Estimates, from a fitted model

Columns: ML-estimated energy gap [electron-volts]; ML-estimated melting point [K]; ML-estimated static dielectric constant; ML-estimated bulk modulus B [gigapascals]; ML-estimated H_V [gigapascals]
Nd<sub>0.8</sub>Sm<sub>1.2</sub>CuO<sub>4</sub>: 1.66, 1974, 21, 135, 7.6
VAgI1.6Br0.4O8: 2.27, 686, 13, 37.3, 2.46
Cd<sub>4</sub>SnSe<sub>6</sub>: 1.49, 1169, 11, 34.7, 1.58
SrLa<sub>2</sub>ZnO<sub>5</sub>: 4.75, 1993, 27, 117, 6.8
Na0.2K0.8OsO3 (R3c): 0.14, 1429, 33, 124, 7.3
Y2CuSbSe5: 1.24, 1302, 24, 49.6, 2.32
Nb0.8V0.2S3 (P-1): 1.05, 1063, 9, 30.8, 2.65
RbAlAs2 (I-42d): 1.46, 1161, 11, 29.3, 2.67
erbium cobalt nickel antimonide ErCo0.384Ni0.576Sb: 0.27, 1629, 19, 97, 5.4
TbMn2S5 (Pbam): 1.14, 1369, 18, 64, 3.42
KCuGeSe<sub>3</sub>: 1.52, 875, 10, 25.5, 1.64
Ta<sub>0.5</sub>Hf<sub>0.22</sub>N<sub>0.5</sub>O<sub>1.78</sub>: 2.94, 1677, 41, 128, 8.8
Zr<sub>2</sub>NaV<sub>3</sub>O<sub>12</sub>: 2.96, 1644, 14, 72, 5.8
Bi2Mo8H22I8N2O: 1.36, 695, 8, 20.1, 1.80
KGa<sub>2</sub>CuSe<sub>4</sub>: 1.76, 1069, 10, 34.9, 2.26
Cs<sub>4</sub>Sn<sub>3</sub>PbCl<sub>12</sub>: 2.53, 697, 29, 20.7, 0.62